Machine-learning estimates, not calculations

surrogate r²SCAN+rVV10 run on film of ScNi2 (110) (Fd-3m) on MgPd (100) (Pm-3m) finished: ideal work of separation = 3.6 J/m²
surrogate r²SCAN+rVV10 run on film of HoMg (100) (Pm-3m) on LaP (100) (Fm-3m) (remark: this method failed a lab check: work of separation) finished: ideal work of separation = 1.7 J/m²
surrogate r²SCAN+rVV10 run on film of NbO (100) (Pm-3m) on C (0001) (P63/mmc) finished: ideal work of separation = 0.7 J/m²
surrogate r²SCAN+rVV10 run on film of NbIr3 (111) (Pm-3m) on ZrRu (111) (Pm-3m) finished: ideal work of separation = 4.6 J/m²
surrogate r²SCAN+rVV10 run on film of YPd3 (100) (Pm-3m) on Cs (100) (Im-3m) finished: ideal work of separation = 1.4 J/m²
surrogate r²SCAN+rVV10 run on film of SrPd5 (0001) (P6/mmm) on Mo5Si3 (101) (I4/mcm) finished: ideal work of separation = 4.2 J/m²
surrogate r²SCAN+rVV10 run on film of YSi2 (10-10) (P6/mmm) on KLaS2 (10-14) (R-3m) (remark: this method failed a lab check: work of separation) finished: ideal work of separation = 0.6 J/m²
surrogate r²SCAN+rVV10 run on film of TaN (10-10) (P-62m) on ScSi (111) (Cmcm) finished: ideal work of separation = 3.1 J/m²
surrogate r²SCAN+rVV10 run on film of Cu2SiS3 (010) (Cc) on Cu2HgSiTe4 (001) (I-42m) finished: ideal work of separation = 0.4 J/m²
surrogate r²SCAN+rVV10 run on Fd-3m ZrW2(110) on P63mc ZnO(11-20) (remark: this method failed a lab check: work of separation) finished: ideal work of separation = 3.2 J/m²
surrogate r²SCAN+rVV10 run on film of Ca2AsI (0001) (R-3m) on GaSb (110) (F-43m) finished: ideal work of separation = 0.2 J/m²
surrogate r²SCAN+rVV10 run on film of Ti2InN (10-10) (P63/mmc) on NiB (010) (Cmcm) finished: ideal work of separation = 2.3 J/m²
surrogate r²SCAN+rVV10 run on Mg (0001)/PdCoO2 (01−11) interface (remark: this method has passed no lab check, and failed one on pairs that react) finished: ideal work of separation = 3.2 J/m²
surrogate r²SCAN+rVV10 run on film of Ni3Se2 (10-11) (R32) on Nb (110) (Im-3m) finished: ideal work of separation = 3.1 J/m²
surrogate r²SCAN+rVV10 run on film of V (100) (Im-3m) on Nb3B2 (100) (P4/mbm) finished: ideal work of separation = 5.1 J/m²
surrogate r²SCAN+rVV10 run on film of Zr2Si (101) (I4/mcm) on BeAl2O4 (100) (Pnma) (remark: this method failed a lab check: work of separation) finished: ideal work of separation = 2.4 J/m²
surrogate r²SCAN+rVV10 run on AgMg (110)/quartz-type GeO2 (0001) interface (remark: this method failed a lab check: a work of adhesion's change between two substrates) finished: ideal work of separation = 0.6 J/m²
surrogate r²SCAN+rVV10 run on film of HfC (100) (Fm-3m) on CoGe (001) (C2/m) finished: ideal work of separation = 2.7 J/m²
surrogate r²SCAN+rVV10 run on film of RuAl (111) (Pm-3m) on SrTl (110) (Pm-3m) finished: ideal work of separation = 2.6 J/m²
surrogate r²SCAN+rVV10 run on P63/mmc V2AlC(0001) on I4/mcm Pt3Ge(101) finished: ideal work of separation = 5.4 J/m²
surrogate r²SCAN+rVV10 run on film of Mo3Al2C (110) (P4132) on Er (0001) (P63/mmc) finished: ideal work of separation = 3.6 J/m²
surrogate r²SCAN+rVV10 run on W (110)/ZrSi (111) interface (remark: this method has passed no lab check, and failed one on pairs that react) finished: ideal work of separation = 4.3 J/m²
surrogate r²SCAN+rVV10 run on film of BP (100) (F-43m) on Al4C3 (0001) (R-3m) finished: ideal work of separation = 2 J/m²
surrogate r²SCAN+rVV10 run on film of TiTe2 (0001) (P-3m1) on ZnO (0001)B (P63mc) (remark: this method failed a lab check: work of separation) finished: ideal work of separation = 0.6 J/m²